interface between Pt(111) and FeB-type TiB(210) by ML-r2SCAN+rVV10 (remark: this method failed a lab check) -> work of separation 5.04 J/m²
crystalline W3YN4/a-HfO2 gate stack by ML-r²SCAN (remark: a learned potential made the glass) -> unrelaxed work of separation 2.06 J/m²
SiC(110) (F-43m) deposited on rhombohedral MgPdF6(01-12) by ML-r2SCAN+rVV10 with HSE06 band edges -> valence offset (film less substrate) 2.46 eV
BeCuGePN4(103) surface in I-4 by ML-r²SCAN -> surface energy 2.09 J/m²